Surrogate-model predictions for possibly hypothetical materials (not simulated directly)

compound	space group	case	method	surface energy γ [J/m2]
PdHfF6	#163	(0001) surface	ML-r²SCAN	0.48